Estimated by a model fitted to DFT

## ZrSiSe(001)/NbIr3(100) junction
ML-r2SCAN+rVV10 results
work of separation: 2 J/m2

## LaCuO3(11-20)/TaB2(10-11) junction
ML-r2SCAN+rVV10 results
work of separation: 3.1 J/m2

## Nb3Ge(111)/FeRh(100) junction
ML-r2SCAN+rVV10 results
work of separation: 3.8 J/m2

## TiAl(101) deposited on B-terminated aluminium diboride-structured YB2(0001)
ML-r2SCAN+rVV10 results
remark: this method has passed no lab check, and failed one on pairs that react
work of separation: 5.8 J/m2

## Mg(0001)/CsN3(100) junction
ML-r2SCAN+rVV10 results
remark: this method failed a lab check: work of separation
work of separation: 0.4 J/m2

## F-43m NbFeSb(110) on Cmcm CaPtO3(110)
ML-r2SCAN+rVV10 results
work of separation: 3.4 J/m2

## AlF3(10-11)/Sr2Ge(001) junction
ML-r2SCAN+rVV10 results
work of separation: 1.3 J/m2

## Sc3InN(110)/AgGaTe2(110) junction
ML-r2SCAN+rVV10 results
remark: this method failed a lab check: work of separation
work of separation: 2.2 J/m2

## hexagonal ZnS(10-10) [4H polytype]/BaH2(100) junction
ML-r2SCAN+rVV10 results
work of separation: 1 J/m2

## Ni3N(11-21)/Rh(111) junction
ML-r2SCAN+rVV10 results
work of separation: 4.3 J/m2

## hexagonal C(0001)/Ta(110) junction
ML-r2SCAN+rVV10 results
work of separation: 1.3 J/m2

## Fdd2 Sr3As4(010) on P63/m Si3N4(10-10)
ML-r2SCAN+rVV10 results
work of separation: 1.8 J/m2

## P4/mbm YB4(100) on P63/mmc Nb2GaC(0001)
ML-r2SCAN+rVV10 results
work of separation: 3.2 J/m2

## Zr2Se(100)/Na2S5(011) junction
ML-r2SCAN+rVV10 results
remark: this method failed a lab check: work of separation
work of separation: 2 J/m2

## Fm-3m LaMg3(111) on Pnma IrGe(101)
ML-r2SCAN+rVV10 results
work of separation: 3 J/m2

## P63/mmc Tc(0001) on P6/mmm TaB2(10-11)
ML-r2SCAN+rVV10 results
work of separation: 4.1 J/m2

## HfRu(100)/Sc3InN(110) junction
ML-r2SCAN+rVV10 results
work of separation: 3.3 J/m2

## Ir2P(100)/Ca4As2O(001) junction
ML-r2SCAN+rVV10 results
remark: this method failed a lab check: work of separation
work of separation: 2.4 J/m2

## TiRu(110)/MgCu2(111) junction
ML-r2SCAN+rVV10 results
work of separation: 3.7 J/m2

## AlSb(110)/OsSb2(010) junction
ML-r2SCAN+rVV10 results
work of separation: 1.4 J/m2

## Pm-3m LuMg(110) on I4/m Zr5Te4(110)
ML-r2SCAN+rVV10 results
work of separation: 1.6 J/m2

## HgCdTe2(100) [zincblende (110)]/orthorhombic CaSnO3(001) junction
ML-r2SCAN+rVV10 results
work of separation: 0.6 J/m2

## Pt(111) deposited on TaN(11−20) (ε-TaN type)
ML-r2SCAN+rVV10 results
remark: this method has passed no lab check, and failed one on pairs that react
work of separation: 2.2 J/m2

## Rh(111) deposited on X1 oxyorthosilicate-structured La2SiO5(−101)
ML-r2SCAN+rVV10 results
remark: this method failed a lab check: a work of adhesion's change between two substrates
work of separation: 1.4 J/m2

## Ag(001) on PtSi(111) (MnP structure)
ML-r2SCAN+rVV10 results
remark: this method has passed no lab check, and failed one on pairs that react
work of separation: 2.1 J/m2

## I4/mcm CuAl2(110) on Fm-3m TiN(100)
ML-r2SCAN+rVV10 results
work of separation: 1.3 J/m2

## Al(001) deposited on Sr-terminated orthorhombic perovskite-structured SrSnO3(010)
ML-r2SCAN+rVV10 results
remark: this method failed a lab check: a work of adhesion's change between two substrates
work of separation: 1.4 J/m2

## Zn(0001) deposited on V-terminated cubic perovskite-structured SrVO3(001)
ML-r2SCAN+rVV10 results
remark: this method has passed no lab check, and failed one on pairs that react
work of separation: 0.8 J/m2

## Nb3Pt(111)/ThN(100) junction
ML-r2SCAN+rVV10 results
work of separation: 3.1 J/m2

## Cr2AlC(10-10)/TiO(20-1) junction
ML-r2SCAN+rVV10 results
work of separation: 1.7 J/m2

## TaS3(10-2)/Hf(10-10) junction
ML-r2SCAN+rVV10 results
work of separation: 3.4 J/m2

## Pm-3n W(100) on Pm-3m Ca3BiN(110)
ML-r2SCAN+rVV10 results
remark: this method failed a lab check: work of separation
work of separation: 2.2 J/m2